Machine-learning estimates:

With ML-r2SCAN meta-GGA, we obtain for the (001) surface of CaTaRh in P4/nmm a workfunction of 2.51 eV.

Calculations on hexagonal Al2Pd4HfLa(11-20) in P-6m2 with ML-r2SCAN meta-GGA yield a workfunction of 3.97 eV.

With ML-r2SCAN meta-GGA, we obtain for the (01-12) surface of KCaCl2 in R-3m a workfunction of 2.19 eV.

Calculations on cubic Sc3BSb(110) in Pm-3m with ML-r2SCAN meta-GGA yield a workfunction of 2.63 eV.

With ML-r2SCAN meta-GGA, we obtain for trigonal Ga2YGe2(10-12) in P-3m1 a workfunction of 4.23 eV.

Calculations on the (0001) surface of Sc5Pd3Te in P63/mcm with ML-r2SCAN meta-GGA yield a workfunction of 3.62 eV.

Calculations on the (10-11) surface of Mg3Zn in P63/mmc with ML-r2SCAN meta-GGA yield a workfunction of 3.73 eV.

Calculations on the (01-12) surface of AsGaSe2 in R-3m with ML-r2SCAN meta-GGA yield a workfunction of 4.89 eV.

With ML-r2SCAN meta-GGA, we obtain for orthorhombic Zn2Ca3(101) in Immm a workfunction of 2.76 eV.

Calculations on tetragonal Nb5Ru3O16(100) in P-42_1m with ML-r2SCAN meta-GGA yield a workfunction of 5.64 eV.

With ML-GGA-PBEsol, we obtain for hexagonal TiGe2(11-20) in P6_222 a workfunction of 4.22 eV.

With ML-GGA-PBEsol, we obtain for cubic Rh5In4Al6Sc5(311) in Fm-3m a workfunction of 3.90 eV.

With ML-r2SCAN meta-GGA, we obtain for rhombohedral BW2C2(01-18) in R-3m a workfunction of 4.48 eV.

Calculations on orthorhombic Ni3Cr2La(131) in Cmmm with ML-r2SCAN meta-GGA yield a workfunction of 3.57 eV.

Calculations on rhombohedral Al15Ca2Ba2(10-11) in R-3m with ML-r2SCAN meta-GGA yield a workfunction of 3.17 eV.

Calculations on orthorhombic Al2Zr3Si(121) in Pnma with ML-r2SCAN meta-GGA yield a workfunction of 4.09 eV.

With ML-GGA-PBEsol, we obtain for tetragonal MgGaFe4Si8Tc(001) in P4/nmm a workfunction of 3.58 eV.

With ML-r2SCAN meta-GGA, we obtain for tetragonal Os5Si3(001) in I4/mcm a workfunction of 4.77 eV.

With ML-r2SCAN+rVV10, we obtain for monoclinic PbBaGe(113) in P2/m a workfunction of 3.31 eV.

With ML-RPBE, we obtain for the (10-1) surface of FePtSi2 in P21/c a workfunction of 4.60 eV.

With ML-DFT-LDA, we obtain for tetragonal Ru2Si(110) in I4/mcm a workfunction of 4.98 eV.

Calculations on orthorhombic OsScC2(101) in Pnma with ML-r2SCAN meta-GGA yield a workfunction of 3.00 eV.

With ML-r2SCAN meta-GGA, we obtain for tetragonal GaHf(211) in P4/mmm a workfunction of 3.93 eV.

Calculations on the (10-10) surface of Zr4GaN2 in P63/mmc with ML-r2SCAN meta-GGA yield a workfunction of 3.45 eV.